Surrogate-model predictions

Formula, Theory, Remark, Separation work [J m-2]
monoclinic TaSb₂(001)/cubic ZrOS(110) interface, surrogate r²SCAN+rVV10, this method failed a lab check: work of separation, 1.73